ML estimates for real and hypothetical materials (not simulated directly)

ML-r2SCAN+rVV10 gives PtSSb$_4$Te$_2$ [P2/m, No. 10] an incompressibility of 57 GPa.
ML-r2SCAN meta-GGA predicts that the (201) face of AuFe$_3$Pd$_4$ [P4/mmm, No. 123] has an electron work function of 4.6 eV.
ML-DD-r2SCANH with spin-orbit coupling predicts that OsSeSi [C2/m, No. 12] has an estimated E$_g$ of 0.8 eV.
ML-r2SCAN meta-GGA predicts that the (0001) surface of GeLuO3 [R-3] has an ionization energy of 5.7 eV.
ML-r2SCAN meta-GGA predicts that the (11$\bar{2}$3) face of BiCo$_2$Ga$_5$ [R$\bar{3}$m, No. 166] has a surface energy σ of 0.7 J/m2.
ML-r2SCAN and HSE06 gives potassium orthovanadate [Fmmm, No. 69] an ion-clamped dielectric constant of 2.6.
ML-r2SCAN+rVV10 gives CoHfO$_3$ [C2/m, No. 12] an estimated E$_g$ of 1.5 eV.
ML-r2SCAN+rVV10 with HSE06 band edges predicts that the ML PtS$_2$/Ga (010) interface (remark: this method failed a lab check) has an electron Schottky barrier of 1.0 eV.
ML-r2SCAN+rVV10 predicts that NbSi$_2$ (0001) (P6$_2$22)/PbF$_2$ (111) (Fm$\bar{3}$m), coincidence cell 2 (remark: this method failed a lab check) has a work of separation W$_{sep}$ of 1.0 J/m2.
ML-r2SCAN+rVV10 predicts that a-TaZrO$_x$ (Ta:Zr = 65:35) (remark: a learned potential made the glass) has a gravimetric density of 7.0 g/cm^3.
ML-HSE06 hybrid DFT predicts that InGa22AuO36 [I4cm] has an estimated E$_g$ of 2.7 eV.
ML-r2SCAN meta-GGA predicts that ScPt$_3$/ZnTe (110) has an interfacial energy σ of 0.8 J/m2.